Wherever a method is named below, the value is a machine-learned estimate of what it would give, not a calculation or measurement. Some random noise has been added.

Evaluating the incremental binding energy (separate cluster and interstitial minus the combined complex, all neutral) for an extra H atom between lattice sites bound to a vacancy with four P on neighbouring lattice sites in α-germanium with ML-estimated DFT-HSE06 gives 1.8 eV.
The ML-estimated r2SCAN+rVV10 prediction for the interfacial work of separation (both surfaces relaxed, impurity retained by the one that binds it more strongly) of the Pd(111)/delafossite-type PdCoO2(01-12) boundary decorated with O impurities at 8.7e14 cm⁻² (remark: this method has passed no lab check, and failed one on pairs that react) is about 1.4 J m-2.
We report the ML-estimated DFT-HSE06 binding energy (positive if they attract) (between neutral defects) for vanadium incorporated on the Si sublattice paired with Se incorporated on the Si sublattice in zinc-blende Si₀.₅Ge₀.₅ (ordered alloy) as 1.2 eV.
Method: ML-estimated DFT-HSE06; property: incremental binding energy (separate cluster and interstitial minus the combined complex, all neutral); structure: F at an interstitial site attached to a vacancy with four B on neighbouring lattice sites in diamond-cubic germanium; value: 3.25 eV.
Estimated dopant segregation energy for the Na_i defect at the plane of contact between a-HfO2 and Ge(100) (remark: an idealized interface; a learned potential made the glass) (ML-estimated DFT-r2SCAN): about -3.5 eV.
Modelling the Au(001)/X2 oxyorthosilicate-type Y2SiO5(-111) junction incorporating C impurities at 4.0e14 cm⁻² (remark: this method failed a lab check: a work of adhesion's change between two substrates) with ML-estimated r2SCAN+rVV10, one finds that the work of separation is 0.4 J m-2.
At the ML-estimated DFT-r2SCAN level, the relaxed work of separation (cost per unit area of detaching the film, with the impurity on the more favourable face) for the Au(001)/spinel-type MgGa2O4(001) interface after the addition of N at an areal density of 2.9 nm^-2 (remark: not checked against measurements) is 0.3 J m-2.
Note that the ML-estimated DFT-r2SCAN bulk-to-interface transfer energy (dopant energy at the best interface site minus that in the semiconductor) for the Er/Si(110) interface with a single Pt interstitial (remark: an idealized interface) is about -2.2 eV.
For ML WS2 with Al occupying one W site sitting right next to a vacant S site, we find the ML-estimated DFT-HSE06 binding energy (separated minus paired, all defects neutral) to be 1.4 eV.
For a Hf substitutional on Si adjacent to a Na substitutional on Ge in zinc-blende GeSi (modeled as an ordered alloy), the binding energy (neutral defects, positive = bound) at the ML-estimated DFT-HSE06 level of theory is about 2.6 eV.
In the case of a silver–scandium defect pair (Ag_Ga–Sc_Ga) in GaSb, the binding energy Eb (positive = bound) for neutral defects from ML-estimated DFT-HSE06 is about 0.6 eV.
With exchange and correlation described by ML-estimated DFT-r2SCAN, the relaxed separation work (lower of the values for leaving the impurity on the film or on the substrate) for anti-CdI2-type Ta2C(01-11) coated with NiAl(110), with a sheet density of 1.4e15 C atoms per cm² at the boundary (remark: not checked against measurements) is 2.3 J m-2.
